Sb3H2 (P63/mmc) was studied in ML-r2SCAN+rVV10, where its heat of formation equals 0.1 eV per atom. an orthorhombic Pb<sub>2</sub>OClF(010)/trigonal praseodymium(III) oxide (01-11) stack was studied in ML-r2SCAN+rVV10 with HSE06 band edges (remark: 4f levels left out), where its band offset VBM(Pb<sub>2</sub>OClF) − VBM(Pr<sub>2</sub>O<sub>3</sub>) equals -0.4 eV. the silicon(111)/VPd<sub>2</sub> interface was studied in ML-r2SCAN with HSE06 band edges (remark: this method failed a lab check), where its n-type Schottky barrier height equals 0.6 eV. Within an ML model of a dielectric-dependent hybrid + spin-orbit coupling, β-(In<sub>x</sub>Ga<sub>1−x</sub>)<sub>2</sub>O<sub>3</sub> (x = 0.125)/β-(Al<sub>x</sub>Ga<sub>1−x</sub>)<sub>2</sub>O<sub>3</sub> (x = 0.625), pseudomorphic on β-Al<sub>0.5</sub>Ga<sub>1.5</sub>O<sub>3</sub>(001) (remark: this method failed a lab check) is found to have a band offset VBM(β-In<sub>0.25</sub>Ga<sub>1.75</sub>O<sub>3</sub>) − VBM(β-Al<sub>1.25</sub>Ga<sub>0.75</sub>O<sub>3</sub>) of 0.2 eV. ErAu on CdZnTe2(110) was studied in ML-DFT (r2SCAN), where its energy per unit interface area equals -0.3 J/m2. amorphous Sb70Mg26Ta4 oxynitride with 35% N was studied in an ML model of a learned potential, where its mass per unit volume equals 5.0 g/cm³. the c-BN(001)/Rh<sub>2</sub>Ge interface was studied in ML-r2SCAN with HSE06 band edges (remark: this method failed a lab check), where its n-type Schottky barrier height equals 3.6 eV. ZrCoNi<sub>2</sub>Br<sub>9</sub> (P-31c, #163) was studied in ML-r2SCAN+U+rVV10 and HSE06, where its ε<sub>inf</sub> equals 4.1. potassium tetrafluoroindate (I4<sub>1</sub>/a, #88) was studied in ML-DFT (r2SCAN), where its effective mass of a hole (m*<sub>h</sub>) equals 17 m₀. Within ML-r2SCAN+U, the neutral O vacancy (V<sub>O</sub>) in barium titanate (I4/m, #87) (under oxygen-rich conditions) is found to have an E<sub>form</sub> of 5.6 eV. Ca<sub>3</sub>LaWN<sub>5</sub> (P2<sub>1</sub>/c, #14) was studied in ML-DFT (r2SCAN), where its heat of formation equals -1.3 eV per atom. Within ML-r2SCAN+rVV10 with HSE06 band edges, a monoclinic magnesium tungstate (010)/tetragonal zinc fluoride (100) stack is found to have a band offset VBM(MgWO<sub>4</sub>) − VBM(ZnF<sub>2</sub>) of 1.6 eV. Within ML-DFT (r2SCAN), Hf<sub>6</sub>ON<sub>2</sub> (P-31m, #162) is found to have a heat of formation of -1.5 eV per atom. Within ML-DFT (r2SCAN), a neutral Sc vacancy in Sc3Ge2 (P4/mbm) (Sc-rich) is found to have an E<sub>form</sub> of 2.5 eV. Within ML-DFT (r2SCAN), ZrAu3 (C2/m) is found to have an estimated energy gap of 0.0 eV. a (103)-oriented Ni<sub>2</sub>CuZn<sub>2</sub>Si surface (P4/mmm, #123) was studied in an ML model of the study of adsorption in HSE06 (starting from r2SCAN's structures), where its H adsorption energy (HSE06) equals -0.4 eV.